Estimates for ideal, clean interfaces

Formula, Theory, Remark, Work of separation [J/m2]
rhombohedral KSmS2(0001)/orthorhombic Ag2BaSnS4(010), estimated r²SCAN+rVV10, -, 0.3
monoclinic TaSe3(10-1)/trigonal Ge2As2Te5(0001), estimated r²SCAN+rVV10, this method failed a lab check: work of separation, 0.24
cubic ErAuSn(110)/cubic CdS(110), estimated r²SCAN+rVV10, -, 1.43
SnSe(100) (Pnma)/triclinic In4Sn3O12(001), estimated r²SCAN+rVV10, -, 0.94
cubic Al(111)/cubic YPt2(110), estimated r²SCAN+rVV10, -, 3.29
P42/mnm MgH2(110) on Cmc21 BaZnF4(010), estimated r²SCAN+rVV10, -, 0.62
P42/mnm RuO2(101) on I41/amd TaBO4(110), estimated r²SCAN+rVV10, this method failed a lab check: work of separation, 1.64
Fm-3m NbN(100) on R-3m PdCoO2(0001), estimated r²SCAN+rVV10, -, 3.58
Ni(111) on KMgF3(110) (cubic perovskite structure), estimated r²SCAN+rVV10, this method failed a lab check: a work of adhesion's change between two substrates, 0.57
tetragonal CaWO4(001)/tetragonal CaO2(001), estimated r²SCAN+rVV10, -, 0.49
cubic LaRu2(100)/tetragonal Sr4As2O(001), estimated r²SCAN+rVV10, this method failed a lab check: work of separation, 1.43
orthorhombic ScGe2(021)/cubic HfRu(110), estimated r²SCAN+rVV10, -, 3.17